crystal & symmetry & theory & remark & result \\
\hline
Hf(0001) on SrF2(111) (fluorite structure) & - & ML-r2SCAN+rVV10 with HSE06 band edges & - & electron Schottky barrier 2.18 eV \\
Cu1 Mg1 Zn11 & C2/m, No. 12 & ML-r²SCAN & - & plasma frequency 6.62 eV \\
MgSiO3 & Pm & ML-r²SCAN & - & formation enthalpy -2.96 eV per atom \\
PtIn2(111)/Pd3P2S8(0001) interface & - & ML-r2SCAN+rVV10 with HSE06 band edges & this method failed a lab check & electron Schottky barrier 0.40 eV \\
Ru(11-20) contact to Bi2Se3 monolayer & - & ML-r2SCAN+rVV10 with HSE06 band edges & this method failed a lab check & electron Schottky barrier -0.45 eV \\
amorphous Y0.7Hf0.3O1.41N0.16 on GaN & - & ML-r2SCAN with hybrid band edges & a learned potential made the glass; this method failed a lab check & CBO (barrier for electrons) 1.45 eV \\
Br1 Cl3 Tl4(211) surface & Im-3m, No. 229 & ML-r2SCAN+rVV10 & - & specific surface energy 0.27 J m⁻² \\
Cd0.8125Zn0.1875Se/Al0.0625In0.9375As heterojunction (substrate: In0.75Ga0.25As(110)) & - & ML-HSE06+SOC & this method failed a lab check & valence band offset ΔEv (positive if lower in the second layer) -0.86 eV \\
amorphous niobium aluminum hafnium oxide (Nb0.41Al0.31Hf0.28O2.05) & - & ML-r2SCAN with HSE06's shift & a learned potential made the glass; this method failed a lab check & predicted Tauc band gap 4.36 eV \\
AgCu2PS4 & Pmn21 & ML-r²SCAN & - & ε∞ (r2SCAN) 7.68 \\
amorphous Co69Fe31 & - & ML-r²SCAN & a learned potential made the glass & density ρ 8.47 g/cc \\
AlGaN2(10-10)–TaPt3 interface & - & ML-r²SCAN & - & interface energy 1.80 J m⁻² \\